# Properties predicted by machine learning

compound; symmetry; system; theory; result
MgSnO3; R-3; at 300 K; ML-r²SCAN+U; isotopically pure lattice thermal conductivity 13.9 W/(m K)
La2PbSnTe4; R-3m, No. 166; temperature: 300; ML-r²SCAN+rVV10; mean lattice thermal conductivity with one isotope of each element at 300 K by the Boltzmann equation in r2SCAN 0.97 W/(m K)
Ca3CoMnO6; R-3c; at 300 K; ML-DFT-r2SCAN; isotopically pure lattice thermal conductivity 4.9 W/(m K)
B6O12SeZn4; I-43m, No. 217; at T = 300 K; ML-DFT-r2SCAN; isotopically pure lattice thermal conductivity 20.6 W/(m K)
BaCaSiO4; P21/m; at 300 K; ML-r²SCAN+rVV10; isotopically pure lattice thermal conductivity 1.59 W/(m K)
Au6Cd2Mg4S9; P31m, No. 157; at T = 300 K; ML-r²SCAN+rVV10; isotopically pure lattice thermal conductivity 1.87 W/(m K)
Al3Te5; P1, No. 1; temperature: 300; ML-r²SCAN+D3; mean lattice thermal conductivity with one isotope of each element at 300 K by the Boltzmann equation in r2SCAN 2.35 W/(m K)
Ba18As2P4S9; C2/m; temperature: 300; ML-DFT-r2SCAN; mean lattice thermal conductivity with one isotope of each element at 300 K by the Boltzmann equation in r2SCAN 1.35 W/(m K)
BBe4Li7P2S6; Pmn21, No. 31; at T = 300 K; ML-DFT-r2SCAN; isotopically pure lattice thermal conductivity 9.4 W/(m K)
LaSc2N3; C2/m; at 300 K; ML-DFT-r2SCAN; isotopically pure lattice thermal conductivity 3.6 W/(m K)
BiO6TbTe; P-31c, No. 163; at T = 300 K; ML-r²SCAN+U; isotopically pure lattice thermal conductivity 3.8 W/(m K)
hafnium pyrophosphate; P212121, No. 19; temperature: 300; ML-DFT-r2SCAN; mean lattice thermal conductivity with one isotope of each element at 300 K by the Boltzmann equation in r2SCAN 1.48 W/(m K)